A fitted model's guesses for materials that may not exist (not calculations):

ML-r²SCAN predicts that crystalline HfTi/alumina (remark: a learned potential made the glass; this method failed a lab check) has an effective metal work function of 3.60 eV. ML-r²SCAN predicts that amorphous Si56Al38Sr6 oxynitride with 69% N (remark: a learned potential made the glass) has a static dielectric constant of 9.2.